Neural-network predictions.

Calculations on rhombohedral K3Ag3Sb2 (No. 166) with ML-r²SCAN yield an electronic part of the relative permittivity at the r²SCAN level of 8.1.

Calculations on orthorhombic MoO3 (No. 46) with ML-r²SCAN yield an electronic part of the relative permittivity at the r²SCAN level of 5.11.

With ML-HSE, we obtain for tetragonal La5GaSe8 (No. 82) a high-frequency relative permittivity of 8.7.

With ML-r²SCANh, we obtain for triclinic Mg3CdZn4Si6As12S2 (No. 1) a high-frequency relative permittivity of 8.5.

Calculations on orthorhombic Ba3Hf2O7 (No. 63) with ML-r²SCAN yield an electronic part of the relative permittivity at the r²SCAN level of 4.13.

With ML-r²SCAN+U and HSE06, we obtain for MnAl2TeO8 (Cmmm) a high-frequency relative permittivity of 4.50.

Calculations on orthorhombic CaSO4 (No. 64) with ML-r²SCAN yield a high-frequency relative permittivity of 2.58.

Calculations on orthorhombic PbLaCuSe3 (No. 63) with ML-HSE yield a high-frequency relative permittivity of 9.0.

With ML-r²SCAN, we obtain for monoclinic SrCa2Sc2GeTe7 (No. 8) an electronic part of the relative permittivity at the r²SCAN level of 9.5.

Calculations on GaAlAs2S8 (P222) with ML-HSE yield a high-frequency relative permittivity of 4.00.

Calculations on monoclinic SiO(SO4) (No. 15) with ML-r²SCAN yield an electronic part of the relative permittivity at the r²SCAN level of 2.67.

Calculations on monoclinic Li2MgSnSe4 (No. 7) with ML-HSE yield a high-frequency relative permittivity of 4.71.

With ML-r²SCAN, we obtain for monoclinic Mg4Be2Ge3O12 (No. 11) an electronic part of the relative permittivity at the r²SCAN level of 3.00.

Calculations on MgIn2Se4 (P21) with ML-r²SCAN yield an electronic part of the relative permittivity at the r²SCAN level of 5.83.

Calculations on triclinic HgV4Re2Se8 (No. 2) with ML-HSE06, on the structure from r²SCAN+rVV10 yield an electronic contribution to the relative permittivity at the HSE06 level of 13.1.

With ML-HSE, we obtain for Li3PS4 (C2/c) a high-frequency relative permittivity of 3.81.